Machine-learning estimates, not calculations

1. hafnium dioxide (No. 29), complex formed by an Y atom occupying a Hf lattice site and a W atom occupying a Hf lattice site (YHf–WHf): ML-predicted HSE binding energy of the complex (neutral defects, isolated defects minus complex) 3.15 eV